Machine-learning estimates, not calculations

I4/mcm CoSn2(100) on I4/mcm Zr2Ni(110) by ML-predicted r²SCAN+rVV10 → W_sep 3.02 J/m²
MnPt (110)/SrV2O6 (001) stack by ML-predicted r²SCAN+rVV10 (remark: this method failed a lab check: work of separation) → W_sep 1.06 J/m²
R-3m RbLaSe2(10-14) on Imm2 SrSi6N8(100) by ML-predicted r²SCAN+rVV10 → W_sep 1.66 J/m²
VRh3 (100)/PdGa (100) stack by ML-predicted r²SCAN+rVV10 → W_sep 3.54 J/m²
ZrRh3 (111)/rhombohedral Ga2O3 (01-12) stack by ML-predicted r²SCAN+rVV10 (remark: this method failed a lab check: work of separation) → W_sep 2.48 J/m²
tetragonal HfO2 (101)/InN (0001)A stack by ML-predicted r²SCAN+rVV10 → W_sep 1.88 J/m²
Ti3AlC (111)/TaNi2 (110) stack by ML-predicted r²SCAN+rVV10 → W_sep 4.52 J/m²
ZrW2 (111)/V5Si3 (101) stack by ML-predicted r²SCAN+rVV10 → W_sep 5.52 J/m²
Ag (110)/PbClF (001) stack by ML-predicted r²SCAN+rVV10 (remark: this method failed a lab check: work of separation) → W_sep 0.45 J/m²
Co2MnGa (110)/Sb2Se3 (100) stack by ML-predicted r²SCAN+rVV10 (remark: this method failed a lab check: work of separation) → W_sep 1.71 J/m²
Pt (001) on GaN (10−10) by ML-predicted r²SCAN+rVV10 (remark: this method failed its lab check) → W_sep 2.76 J/m²
ZrGe2 (021)/ZnV2O6 (001) stack by ML-predicted r²SCAN+rVV10 (remark: this method failed a lab check: work of separation) → W_sep 0.67 J/m²
BaNb4O6 (100)/InOF (101) stack by ML-predicted r²SCAN+rVV10 (remark: this method failed a lab check: work of separation) → W_sep 2.3 J/m²
monoclinic MoO2 (100)/Ta5Ge3 (101) stack by ML-predicted r²SCAN+rVV10 → W_sep 2.69 J/m²
Ag (111)/Ti6Ge5 (110) stack by ML-predicted r²SCAN+rVV10 → W_sep 2.26 J/m²
Sr4As2O (001)/MgO (100) stack by ML-predicted r²SCAN+rVV10 → W_sep 0.46 J/m²
Fm-3m InTe(111) on P63/mmc Pt2Si3(0001) by ML-predicted r²SCAN+rVV10 → W_sep 1.46 J/m²
P-3m1 Co2AlSi2(11-20) on Fm-3m NaF(100) by ML-predicted r²SCAN+rVV10 (remark: this method failed a lab check: work of separation) → W_sep 0.41 J/m²
WN (0001)/In6WO12 (0001) stack by ML-predicted r²SCAN+rVV10 (remark: this method failed a lab check: work of separation) → W_sep 2.84 J/m²
P63/mmc Ta2AlC(0001) on Pbcn W2C(010) by ML-predicted r²SCAN+rVV10 → W_sep 5.71 J/m²
Hf2Te (001)/Cu3Au (100) stack by ML-predicted r²SCAN+rVV10 → W_sep 1.88 J/m²
NiTe2 (0001)/NaCl (100) stack by ML-predicted r²SCAN+rVV10 (remark: this method failed a lab check: work of separation) → W_sep 0.21 J/m²
PrMg2 (110)/ferroelectric orthorhombic HfO2 (110) stack by ML-predicted r²SCAN+rVV10 (remark: this method failed a lab check: work of separation) → W_sep 2.03 J/m²
W (110) on Si-terminated Mo3Si (110) by ML-predicted r²SCAN+rVV10 (remark: this method has passed no lab check, and failed one on pairs that react) → W_sep 4.35 J/m²